Estimates, from a fitted model

# ML-estimated band-gap energy [eV]; ML-estimated average volume per atom [Å³/atom]; ML-estimated thermal conductivity λ [W/(m K)]; ML-estimated static dielectric constant; ML-estimated modulus of compression [GPa]
Zn$_2$Mo$_{0.6}$Re$_{0.4}$SeO$_7$, 3.73 14.1 1.56 9.0 43.8
Pb0.99Bi0.01O, 2.26 19.7 2.54 22.3 24.5
KZn8Sn3B3O19, 3.29 11.7 3.19 9.9 117
TlDySe2, 1.49 29 1.07 23.2 42.3
K$_3$InSb$_2$, 0.89 38 1.01 12.0 18.1
Ag$_{6.86}$Tl$_{0.14}$PSe$_6$, 1.16 23 0.251 14.1 41.5
Cs2Zn0.92Fe0.08Ge3Te8, 0.99 37 0.63 10.8 16.3
Cu1.1Ga1.8Ge0.03Si0.07O4, 2.82 10.3 4.73 11.8 175
Se$_{0.92}$S$_{0.08}$, 1.94 27 1.05 10.7 14.7
BaK$_2$GeSe$_4$ [#154], 2.79 31 0.89 9.1 22.4
K$_{0.52}$Na$_{0.48}$AsSe$_2$ [#9], 1.85 28 0.83 12.7 17.2
CuAsInS$_{2.2}$Se$_{0.8}$, 1.53 22 1.15 13.3 44.6
Hf3Cu4S14, 1.69 19.1 2.11 13.1 55
Ca0.9Mg0.1Al2O4, 6.93 12.2 4.48 9.0 106
NiMgV4O12, 1.94 12.7 2.67 9.4 79
LaTa$_{0.03}$Nb$_{0.97}$O$_4$, 4.32 13.9 2.67 20.0 113
K$_2$HgSiS$_4$, 3.00 25 0.72 9.9 24.5
Mn$_{0.04}$Ba$_{2.96}$Er$_2$P$_4$S$_{16}$, 3.12 25 1.01 10.2 34.9
CsEuZnSe3 [Cmcm], 1.71 31 1.06 10.1 26.0
LiTiPS$_4$, 1.44 19.9 1.11 25.4 29.7
Rb$_{0.1}$Cs$_{0.9}$Se, 1.97 43 0.448 6.9 14.4
Ag$_{1.96}$Au$_{0.04}$C$_2$, 2.07 15.7 9.8 9.0 69
Li0.8H0.2Sr3SbO6, 4.44 13.8 1.50 15.0 96
CrFe$_2$WF$_{12}$, 2.01 13.4 1.83 6.3 23.8